## Pt2Al2Ca (I4/mmm)
ML-r²SCAN results
imaginary dielectric function ε_2 (interband only) at 1.5 eV: 20

## La2Rh2Au3 (C2/m)
ML-r²SCAN results
imaginary dielectric function ε_2 (interband only) at 1.5 eV: 23

## Sn3Ag8La (R3m)
ML-r²SCAN results
imaginary dielectric function ε_2 (interband only) at 1.5 eV: 35

## Ca5Pd6Ge (Immm)
ML-r²SCAN results
imaginary dielectric function ε_2 (interband only) at 1.5 eV: 15

## Zn3NiMg (P21/m)
ML-r²SCAN results
imaginary dielectric function ε_2 (interband only) at 1.5 eV: 27

## Sn2Cu4MgY2Ca (P-3m1)
ML-r²SCAN results
imaginary dielectric function ε_2 (interband only) at 1.5 eV: 20

## AlGa2PdSr (I-4m2)
ML-r²SCAN results
imaginary dielectric function ε_2 (interband only) at 1.5 eV: 16

## V3Ta2Si (P63/mmc)
ML-r²SCAN results
imaginary dielectric function ε_2 (interband only) at 1.5 eV: 33

## Au3Pd8AgCuLa3 (P3)
ML-r²SCAN results
imaginary dielectric function ε_2 (interband only) at 1.5 eV: 23

## PbSrP (R-3m)
ML-r2SCAN+rVV10 results
imaginary dielectric function ε_2 (interband only) at 1.5 eV: 8

## ScTiSi2 (Pbam)
ML-r²SCAN results
imaginary dielectric function ε_2 (interband only) at 1.5 eV: 21

## In2PtTi2 (P4/mbm)
ML-r²SCAN results
imaginary dielectric function ε_2 (interband only) at 1.5 eV: 26

## PdAu2La3 (P4/mmm)
ML-r²SCAN results
imaginary dielectric function ε_2 (interband only) at 1.5 eV: 14

## Al6GaIrBa2 (Immm)
ML-r²SCAN results
imaginary dielectric function ε_2 (interband only) at 1.5 eV: 21

## BiAsS (P4/nmm)
ML-r²SCAN results
imaginary dielectric function ε_2 (interband only) at 1.5 eV: 21

## AuIn2La8 (Pm)
ML-r²SCAN results
imaginary dielectric function ε_2 (interband only) at 1.5 eV: 33

## Sr2InCuSi2Sn3Pd (I4mm)
ML-r²SCAN results
imaginary dielectric function ε_2 (interband only) at 1.5 eV: 22

## Sn2ZnCa (P4/mmm)
ML-r²SCAN results
imaginary dielectric function ε_2 (interband only) at 1.5 eV: 26

## Ga2Co4La3 (C2/m)
ML-r²SCAN results
imaginary dielectric function ε_2 (interband only) at 1.5 eV: 27

## Bi3Cu3GaZnMg4 (F-43m)
ML-r²SCAN results
imaginary dielectric function ε_2 (interband only) at 1.5 eV: 21

## Sc13Ge16 (Cmmm)
ML-r²SCAN results
imaginary dielectric function ε_2 (interband only) at 1.5 eV: 23

## W7NbTa3Y5 (P4/mmm)
ML-r²SCAN results
imaginary dielectric function ε_2 (interband only) at 1.5 eV: 25

## Sc12Zr4Mg3P3N8 (R3m)
ML-r²SCAN results
imaginary dielectric function ε_2 (interband only) at 1.5 eV: 16

## Pd4Ni2Ga9Zn9Zr7 (P-31m)
ML-r²SCAN results
imaginary dielectric function ε_2 (interband only) at 1.5 eV: 26

## Ru2YLa3 (C2/m)
ML-r²SCAN results
imaginary dielectric function ε_2 (interband only) at 1.5 eV: 23

## V2AuN (R-3m)
ML-r²SCAN results
imaginary dielectric function ε_2 (interband only) at 1.5 eV: 32

## NMgCu2Al (I-4m2)
ML-r²SCAN results
imaginary dielectric function ε_2 (interband only) at 1.5 eV: 13

## AlTcTi2 (P-43m)
ML-r²SCAN results
imaginary dielectric function ε_2 (interband only) at 1.5 eV: 30

## Zn8Cu4Y (I4/mmm)
ML-r²SCAN results
imaginary dielectric function ε_2 (interband only) at 1.5 eV: 20

## PtCo3Rh3 (R-3)
ML-r²SCAN results
imaginary dielectric function ε_2 (interband only) at 1.5 eV: 43

## TiZr3Hf3N8 (R-3m)
ML-r²SCAN results
imaginary dielectric function ε_2 (interband only) at 1.5 eV: 2.7

## LiNi3 (Pmmm)
ML-r²SCAN results
imaginary dielectric function ε_2 (interband only) at 1.5 eV: 26